Learned estimates of DFT results for known or invented materials.

Crystal; Symmetry; Case; Functional; Remark; Result
Y₂Te₃(013); Pnma; from the bulk band edges; ML-HSE06; -; VBM depth below vacuum 5.08 eV
NbZrO₄; P-1; -; ML-r2SCAN; -; ΔE_f -3.20 eV per atom
NbAu₂ contact on β-Ga₂O₃(010); -; -; ML-r²SCAN with HSE06 band edges; this method failed a lab check; n-SBH 0.32 eV
amorphous FeCoAlB alloy (atomic ratio Fe:Co:Al:B = 59:15:5:21); -; -; ML-r2SCAN; a learned potential made the glass; mass density 7.23 g cm⁻³
Cs₆SrCaAs₅Au₇; P2₁; -; ML-HSE06; -; estimated band gap 1.65 eV
Pd₃Te₂(010) contact to K₃P(10-11), coincidence cell 3; -; -; ML-r²SCAN+rVV10 with HSE06 band edges; this method failed a lab check; n-SBH 0.28 eV
C₁₆H₁₂N₂; R3; -; ML-r²SCAN+rVV10; -; m_h* 6.6 m₀
ScGa contact on Ge(110); -; -; ML-r²SCAN with HSE06 band edges; this method failed a lab check; n-SBH 0.45 eV
a-Si–Sr–O–N (33.3 at.% Si, 8.3 at.% Sr, 25.1 at.% O and 33.3 at.% N); -; -; ML-r²SCAN with HSE06's shift; "a learned potential made the glass; this method failed a lab check"; estimated optical band gap E_g from the Tauc plot 4.83 eV
AlZn₂PtLa; Imm2; -; ML-r2SCAN; -; ΔE_f -0.72 eV per atom
IrMn₂ScKSe₂O₄; P-1; -; ML-r2SCAN; without LO-TO splitting; highest-frequency Γ mode without LO–TO splitting 634 cm^-1
SrSiP₂(110); I-42d; -; ML-r2SCAN; -; VBM depth below vacuum 4.21 eV
SiC(100) [F-43m] on AgCd₂GaS₄(110); -; -; ML-r²SCAN+rVV10 with HSE06 band edges; -; valence band offset (SiC relative to AgCd₂GaS₄) 0.02 eV
Bi₂MnO₄; P4₂/mbc; -; ML-r2SCAN; -; estimated band gap 1.05 eV
HoAgAl2; Cmcm; -; ML-r2SCAN; -; ΔE_f -0.44 eV per atom
Ba6MgHf(BO3)6; R-3; (11-26) surface, from the bulk band edges; ML-HSE06; -; VBM depth below vacuum 6.61 eV
In0.3125Al0.6875As/In0.5625Ga0.4375P0.375Sb0.625 on GaAs(001); -; -; ML-HSE06 + spin-orbit coupling; this method failed a lab check; valence band offset (In₀.₃₁₂₅Al₀.₆₈₇₅As relative to In₀.₅₆₂₅Ga₀.₄₃₇₅P₀.₃₇₅Sb₀.₆₂₅) -1.11 eV
SrYNb2O3N3; P1; -; ML-r2SCAN; -; average electron effective mass 0.88 m₀
Be₂ZnS₃; Fdd2; -; ML-HSEsol; -; ε(0) 7.6
ZrRu contact on Si(110), with interfacial Cl; -; -; ML-r²SCAN with HSE06 band edges; this method failed a lab check; n-SBH 0.36 eV
Cs2P2SeO8; Pnma; -; ML-r2SCAN; -; average electron effective mass 2.67 m₀
Ga₄Co₂La₃(40-3); C2/m; -; an ML model of the study of adsorption in HSE06 (starting from r²SCAN's structures); -; adsorption energy E_ads of H at the HSE06 level -0.85 eV
RhCoFeSbAs₄; Imma; -; ML-PBEsol + spin-orbit coupling; -; resistivity ρ at 300 K 59 μΩ cm
anticotunnite Li₂S; -; temperature: 300; ML-r2SCAN; -; directionally averaged lattice thermal conductivity κ_l at 300 K for a monoisotopic composition (Peierls–Boltzmann equation, r2SCAN) 1.93 W/m·K